| Formula | Space group | System | Theory | Remark | Transition level above valence band (+1/0) [eV] |
|---|---|---|---|---|---|
| K2Zn4Cu2GeSe4S4 | P21/c | Zn on Cu's site | ML-HSE | further charges may be stable | 1.86 |
| monoclinic Mg6Se5Te | Pm | vacancy on the Te sublattice | ML-HSE | further charges may be stable | 1.78 |
| monoclinic Sr2P2S6 | P21/c | substitutional F on the S site | ML-r²SCAN with HSE06 band edges | further charges may be stable | 1.88 |
| hexagonal InGaO3 | P63/mmc | substitutional Ir on the Ga site | ML-HSE | further charges may be stable | 2.02 |
| monoclinic CaNi2O4 | P21/m | antisite Ca on the Ni sublattice | ML-HSE | further charges may be stable | 0.46 |
| double perovskite Sr2YSbO6 | - | substitutional Ti on the Sb site | ML-r²SCAN with HSE06 band edges | further charges may be stable | 1.07 |
| Y4Hf3O12 | P-1 | Cl on O's site | ML-HSE | further charges may be stable | 5.08 |
| cubic Ba2GaNbO6 | Fm-3m | H interstitial | ML-r²SCAN with HSE06 band edges | further charges may be stable | 3.98 |
| KScZrO4 | P-421m | interstitial H | ML-HSE | further charges may be stable | 4.01 |
| monoclinic Ag2In2Se3S | C2 | substitutional Sr on the Ag site | ML-HSE | further charges may be stable | 1.12 |
| monoclinic Ni(HF)(AsF6)2 | P21/c | vacancy on the H sublattice | ML-r²SCAN with HSE06 band edges | further charges may be stable | 0.75 |
| orthorhombic LaInO3 | Imma | native O interstitial | ML-r²SCAN with HSE06 band edges | further charges may be stable | 0.56 |
| BeCN2 | I-4m2 | Cu on Be's site | ML-r²SCAN with HSE06 band edges | further charges may be stable | 0.28 |
| cubic ZrW2O8 | P213 | substitutional Cl on the O site | ML-HSE | further charges may be stable | 3.86 |
| orthorhombic Y2O3 | Pnma | substitutional C on the O site | ML-r²SCAN with HSE06 band edges | further charges may be stable | 2.81 |
| Au3NbTe4 | P-43m | F on Te's site | ML-r²SCAN+rVV10 with HSE06 band edges | further charges may be stable | 0.87 |
| monoclinic WO(As2O7) | C2/m | substitutional Re on the W site | ML-DD-RSH-CAM | further charges may be stable | 2.68 |
| orthorhombic SrMgF4 | Cmc21 | substitutional La on the Sr site | ML-HSE | further charges may be stable | 8.33 |
| tetragonal Ba2AlNbO6 | I4/m | substitutional K on the Ba site | ML-HSE | further charges may be stable | 0.26 |
| monoclinic PbGe3Se4 | Pm | antisite Se on the Ge sublattice | ML-r²SCAN+rVV10 with HSE06 band edges | further charges may be stable | 0.14 |
| monoclinic BiAuO2 | C2/c | native Bi interstitial | ML-DD-RSH-CAM | further charges may be stable | 2.04 |
| cubic ordered Mg0.125Zn0.875Se | F-43m | substitutional Al on the Zn site | ML-r²SCAN with HSE06 band edges | further charges may be stable | 2.48 |
| rhombohedral AuOF | R-3 | H interstitial | ML-r²SCAN with HSE06 band edges | further charges may be stable | 1.94 |